Approximate values from a learned model for materials that may not exist

formula, symmetry, system, functional, remark, result
Cu3Au2Zn4, C2/m, -, ML-DFT (r2SCAN), -, smallest eigenvalue of the unscreened plasma frequency tensor 8.06 eV
CrSeO4, P-1, -, ML-r2SCAN+rVV10, -, band gap pressure coefficient -18 meV/GPa
Ca2MnTiO6, P21/c, -, ML-DFT (r2SCAN), -, arithmetic mean of the phonon frequencies 363 cm^-1
ZrMo2 on ZnO(000-1), -, -, ML-r2SCAN with HSE06 band edges, this method failed a lab check, EF − Ev at the interface 2.49 eV
Ga2HfO5, Cmcm, -, ML-r2SCAN+rVV10, -, volume 11.7 Å^3/atom
BiInSe3, R3m, "Ni on Bi's site, in the growth that favours it most", ML-r2SCAN+rVV10 with HSE06 band edges, further charges may be stable, "formation energy (charge +2, Fermi level at VBM) 1.02 eV"
YPtSn2, P4/nmm, -, ML-DFT (r2SCAN), -, interband contribution to ε2 at 5 eV 7.98
Ti2RhAl3, P63/mmc, -, ML-DFT (r2SCAN), -, reflectance at 650 nm 57.0 %
Co3Al, P63/mmc, -, ML-DFT (r2SCAN), -, vibrational contribution to the free energy at 298 K 3 meV/atom
SrMnGeO5, Pnnm, -, ML-r2SCAN+U, -, bulk modulus B 130 GPa
Pd2InAs, Pbcm, -, ML-DFT (r2SCAN), -, reflectance at 650 nm 60.2 %
Rb2Zn3SnAs4, Ibam, -, ML-r2SCAN+rVV10, -, volume 25.5 Å^3/atom
LaY3O6, C2, -, ML-DFT (r2SCAN), -, mean longitudinal optical phonon energy 69.6 meV
Ba3Al3Zn4Si2Sn3, P-4m2, -, ML-DFT (r2SCAN), -, reflectance at the dip minimum 53.6 %
Lu2ZnSbO6, P21/c, -, ML-r2SCAN+U and HSE06, -, optical index n 2.13
Mo3Ge/InAs (110) Schottky contact, -, -, ML-r2SCAN with HSE06 band edges, this method failed a lab check, EF − Ev at the interface 0.68 eV